Machine-learning estimates, not calculations

1T-PdTe$_{2}$(0001) on a rhombohedral NaInSe$_{2}$(10-11) substrate; ML-predicted r²SCAN+rVV10 (remark: this method failed a lab check: work of separation); ideal work of separation 0.3 J/m^2
cubic SrHg(100) on a hexagonal Hf(10-11) substrate; ML-predicted r²SCAN+rVV10; ideal work of separation 2.4 J/m^2
tetragonal Ti$_{5}$Si$_{4}$(100) on a hcp Tl(10-11) substrate; ML-predicted r²SCAN+rVV10; ideal work of separation 1.8 J/m^2
rhombohedral Ni$_{3}$S$_{2}$(10-11) on a WC-type MoP(0001) substrate; ML-predicted r²SCAN+rVV10; ideal work of separation 3.5 J/m^2
L12 CuAu$_{3}$(110) on an orthorhombic Sr$_{2}$Nb$_{2}$O$_{7}$(010) substrate; ML-predicted r²SCAN+rVV10 (remark: this method failed a lab check: work of separation); ideal work of separation 1 J/m^2
fcc Rh(110) on a double perovskite Ca$_{3}$WO$_{6}$(010) substrate; ML-predicted r²SCAN+rVV10 (remark: this method failed a lab check: work of separation); ideal work of separation 1.6 J/m^2
L12 VRh$_{3}$(111) on an orthorhombic GeS(100) substrate; ML-predicted r²SCAN+rVV10 (remark: this method failed a lab check: work of separation); ideal work of separation 1.8 J/m^2
antifluorite Ir$_{2}$P(110) on a cubic Na$_{2}$Se(110) substrate; ML-predicted r²SCAN+rVV10 (remark: this method failed a lab check: work of separation); ideal work of separation 1.1 J/m^2
fcc Al(110) on a C15 MgCu$_{2}$(110) substrate; ML-predicted r²SCAN+rVV10; ideal work of separation 3.1 J/m^2
tetragonal KN$_{3}$(001) on a cubic InAs(100) substrate; ML-predicted r²SCAN+rVV10; ideal work of separation 0.4 J/m^2
WC-type ZrTe(10-10) on a cubic ScSb(100) substrate; ML-predicted r²SCAN+rVV10; ideal work of separation 0.3 J/m^2
monoclinic LaTaO$_{4}$(100) on an orthorhombic LaGaO$_{3}$(100) substrate; ML-predicted r²SCAN+rVV10; ideal work of separation 1.6 J/m^2
P213 CoSi(110) on Pm-3m RuAl(110); ML-predicted r²SCAN+rVV10; ideal work of separation 4.5 J/m^2
cubic Ge(100) on a tetragonal SnF$_{4}$(001) substrate; ML-predicted r²SCAN+rVV10; ideal work of separation 1.3 J/m^2
loellingite FeAs$_{2}$(101) on a rhombohedral KDyS$_{2}$(10-14) substrate; ML-predicted r²SCAN+rVV10; ideal work of separation 0.8 J/m^2
tetragonal Ta$_{2}$B(001) on an orthorhombic Sr$_{2}$Ta$_{2}$O$_{7}$(010) substrate; ML-predicted r²SCAN+rVV10 (remark: this method failed a lab check: work of separation); ideal work of separation 1.4 J/m^2